Surrogate-model predictions

We ran surrogate r²SCAN+rVV10 on P63/mmc NiAs(10-10) on Fd-3m ZnRh2O4(110) (remark: this method failed a lab check: work of separation) and found that its work of separation is 2.16 J/m².

When the Li3Sb(110)/cubic ZnS(110) interface is calculated with surrogate r²SCAN+rVV10, the work of separation is 0.77 J/m².

When the Zr(0001)/Sb(01-15) interface is calculated with surrogate r²SCAN+rVV10, the work of separation is 2.46 J/m².

When the Pt3Te4(0001)/Th(100) interface is calculated with surrogate r²SCAN+rVV10, the work of separation is 2.07 J/m².

We ran surrogate r²SCAN+rVV10 on the Y3TaO7(110)/Nd2O3(0001) interface and found that its work of separation is 2.2 J/m².

We ran surrogate r²SCAN+rVV10 on the InGaAs2(001) [zincblende (100)]/NaBr(100) interface and found that its work of separation is 0.45 J/m².

When the Co2AlSi2(0001)/Y2Si2O7(010) interface is calculated with surrogate r²SCAN+rVV10 (remark: this method failed a lab check: work of separation), the work of separation is 0.88 J/m².

When the TiB(001)/ThRh3(100) interface is calculated with surrogate r²SCAN+rVV10, the work of separation is 5.64 J/m².

When the BaS(100)/NaScO2(0001) interface is calculated with surrogate r²SCAN+rVV10, the work of separation is 0.57 J/m².

When the TiAl3(101)/CuPN2(110) interface is calculated with surrogate r²SCAN+rVV10 (remark: this method failed a lab check: work of separation), the work of separation is 2.84 J/m².

We ran surrogate r²SCAN+rVV10 on the Ni3P(110)/Ti3InN(100) interface and found that its work of separation is 3.78 J/m².

When the TbAs(100)/BaBr2(001) interface is calculated with surrogate r²SCAN+rVV10 (remark: this method failed a lab check: work of separation), the work of separation is 0.48 J/m².

When the TaP(001)/ScGe2(021) interface is calculated with surrogate r²SCAN+rVV10, the work of separation is 3.97 J/m².

We ran surrogate r²SCAN+rVV10 on the Mo3B2(110)/HoRh(111) interface and found that its work of separation is 4.42 J/m².

We ran surrogate r²SCAN+rVV10 on the Nb3B2(100)/Y3Ge5(001) interface and found that its work of separation is 3.4 J/m².

We ran surrogate r²SCAN+rVV10 on the CaSe(100)/TiPtGe(100) interface and found that its work of separation is 1.5 J/m².